Approximate values: calculated results with some random noise added.

Density functional theory with approximate r2SCAN with HSE06 band edges puts the p-type SBH for Ca on BeTe(110) (remark: this method failed a lab check: a barrier's change between two contacts on one III–V crystal; this method failed a lab check: a barrier's change between two nitrides or other such compounds on Si or Ge) at 1.8 eV.
Applied to crystalline IrW/amorphous Al2O3, interfacial oxygen 2 nm⁻² (remark: a learned potential made the glass; doubtful), approximate r2SCAN with HSE06 band edges gives the p-type SBH as 3.37 eV.
Within approximate r2SCAN with HSE06 band edges, the p-type SBH for NbPd3/6H-SiC(000-1) (remark: this method failed its lab check) comes to about 2.7 eV.
With the approximate r2SCAN with HSE06 band edges functional, the p-type SBH for PdCu3/CdSe(000-1) (remark: this method failed its lab check) works out to about 1.8 eV.
Here the p-type SBH for orthorhombic NiGe(101) on top of monoclinic AlNbO4(110) (remark: this method failed a lab check: a barrier's change between two metals on one substrate) is given by approximate r2SCAN+rVV10 with HSE06 band edges as 3.2 eV.
The approximate r2SCAN with HSE06 band edges functional places the p-type SBH for CuTe/AlN(000-1) (remark: this method failed its lab check) at 2.11 eV.
With the approximate r2SCAN+rVV10 with HSE06 band edges functional, the p-type SBH for Im-3m W(110) on P-4m2 InGaSb2(100) [zincblende (110)] (remark: this method failed a lab check: a barrier's change between two metals on one substrate) works out to 0.4 eV.
The short answer is that the approximate r2SCAN+rVV10 with HSE06 band edges p-type SBH for monoclinic NbSe3(10-1) on top of trigonal La2O3(0001) (remark: this method failed a lab check: a barrier's change between two metals on one substrate) is about 1.8 eV.
Modelling monoclinic CuAl(001) on top of tetragonal PrOI(001) (remark: this method failed a lab check: a barrier's change between two metals on one substrate; 4f levels left out) with approximate r2SCAN+rVV10 with HSE06 band edges, one finds that the p-type SBH is about 3.63 eV.
The table lists the approximate r2SCAN with HSE06 band edges p-type SBH for NiGe/ZnO(000-1) (remark: this method failed its lab check) as 2.4 eV.
The approximate r2SCAN with HSE06 band edges data give the p-type SBH for ErPt2/4H-SiC(0001) (remark: this method failed its lab check; 4f levels left out) as 1.33 eV.
Q: What is the approximate r2SCAN+rVV10 with HSE06 band edges p-type SBH for tetragonal Hf2Ge(101) on top of orthorhombic Ca2Ga2O5(110) (remark: this method failed a lab check: a barrier's change between two metals on one substrate)? A: 4.0 eV.
Within approximate r2SCAN+rVV10 with HSE06 band edges, the p-type SBH for hexagonal PdTe(10-10) on top of tetragonal BaHfN2(001) (remark: this method failed a lab check: a barrier's change between two metals on one substrate) comes to 0.29 eV.
For a system consisting of MoPt2Si3 on 3C-SiC(001) (remark: this method failed its lab check), the approximate r2SCAN with HSE06 band edges p-type SBH is 1.8 eV.
[approximate r2SCAN+rVV10 with HSE06 band edges] The p-type SBH for monoclinic Pd5B2(201) on top of tetragonal TeO2(101) (remark: this method failed a lab check: a barrier's change between two metals on one substrate) is about 2.4 eV.
